Estimated by a model fitted to DFT

- Al2O3, Sn interstitial in the +2 charge state, corundum: estimated r2SCAN diffusion barrier 2.63 eV
- 4H-SiC (P63mc), complex of substitutional S on the C sublattice and Te substituting for Si: ML-estimated HSE06 fixed-charge binding energy for S_C(+1) + Te_Si(0) → S_C–Te_Si(+1) 1.02 eV
- monoclinic HfO2, S on O's site next to interstitial Be: surrogate HSE06 E_B (neutral) 0.45 eV
- Cu2O (Pn-3m), In_Cu-Sb_Cu complex: ML-estimated HSE06 binding energy (positive if they attract) (In_Cu(0) + Sb_Cu(0) → In_Cu–Sb_Cu(0)) 0.16 eV
- monoclinic ZrO2 (P21/c), Ba occupying one Zr site as a nearest neighbour of Ti at a site normally held by Zr: surrogate HSE06 energy lowering upon pairing, Ba_Zr(-2) + Ti_Zr(-1) → Ba_Zr–Ti_Zr(-3) 0 eV
- Hf0.5Zr0.5O2 in hafnia's polar orthorhombic form, with Hf and Zr in alternate (001) planes, C on Hf's site next to interstitial N: ML-predicted HSE06 complex binding energy for total charge -1 1.71 eV
- bulk hexagonal BN, mobile interstitial Co [0]: surrogate r2SCAN migration energy 0.16 eV
- α-quartz SiO2 (P3221), nearest-neighbor pair of Hf at a Si site and B replacing a Si atom: estimated HSE06 neutral complex dissociation energy 0.52 eV